Estimates for ideal, clean interfaces

Y(0001)/C(111) (diamond structure) interface / ML-predicted r²SCAN+rVV10 (remark: this method failed its lab check) / reversible work per unit area to separate the interface into two free surfaces 2.31 J/m^2
Immm V3B4(001) on Imma BaAg2(011) / ML-predicted r²SCAN+rVV10 / work per unit area to separate the interface into two free surfaces 1.97 J/m^2
P6/mmm TiB2(10-12) on Pm-3m CsAu(110) / ML-predicted r²SCAN+rVV10 (remark: this method failed a lab check: work of separation) / work per unit area to separate the interface into two free surfaces 1.33 J/m^2
film of hexagonal LaZn$_{5}$(10$\bar{1}$0) on tetragonal LaOCl(001) / ML-predicted r²SCAN+rVV10 (remark: this method failed a lab check: work of separation) / work per unit area to separate the interface into two free surfaces 0.62 J/m^2
Zn(0001) on Al-ended Ti3AlC2(0001) (312 MAX structure) / ML-predicted r²SCAN+rVV10 (remark: this method has passed no lab check, and failed one on pairs that react) / reversible work per unit area to separate the interface into two free surfaces 1.79 J/m^2
film of tetragonal NbP(101) on L21 Co$_{2}$FeAl(110) / ML-predicted r²SCAN+rVV10 / work per unit area to separate the interface into two free surfaces 3.51 J/m^2
Ni(001)/VSi$_{2}$(11$\bar{2}$1) (C40 structure) interface / ML-predicted r²SCAN+rVV10 (remark: this method has passed no lab check, and failed one on pairs that react) / reversible work per unit area to separate the interface into two free surfaces 4.55 J/m^2
film of hexagonal Pt$_{2}$B(0001) on fcc Au(111) / ML-predicted r²SCAN+rVV10 / work per unit area to separate the interface into two free surfaces 3.21 J/m^2
film of hexagonal BN(0001) on cubic AlP(110) / ML-predicted r²SCAN+rVV10 / work per unit area to separate the interface into two free surfaces 0.26 J/m^2
Fm-3m AgBr(110) on Fd-3m Ge(100) / ML-predicted r²SCAN+rVV10 / work per unit area to separate the interface into two free surfaces 1.16 J/m^2
film of c-BN(111)B on cubic GaSb(111)A / ML-predicted r²SCAN+rVV10 / work per unit area to separate the interface into two free surfaces 1.57 J/m^2
film of C15 YRh$_{2}$(111) on trigonal Ni$_{2}$In$_{3}$(10$\bar{1}$0) / ML-predicted r²SCAN+rVV10 / work per unit area to separate the interface into two free surfaces 3.29 J/m^2
Pm-3n Nb3Sn(110) on I4/mcm Nb5Ge3(110) / ML-predicted r²SCAN+rVV10 / work per unit area to separate the interface into two free surfaces 4.54 J/m^2
film of tetragonal Pd$_{4}$Se(001) on AlB2-type ThNi$_{2}$(10$\bar{1}$0) / ML-predicted r²SCAN+rVV10 / work per unit area to separate the interface into two free surfaces 3.99 J/m^2
film of hexagonal HfB$_{2}$(10$\bar{1}$1) on B$_{27}$-TiB(210) / ML-predicted r²SCAN+rVV10 / work per unit area to separate the interface into two free surfaces 4.1 J/m^2
Cmcm VB(010) on Fm-3m Ni(111) / ML-predicted r²SCAN+rVV10 / work per unit area to separate the interface into two free surfaces 6.13 J/m^2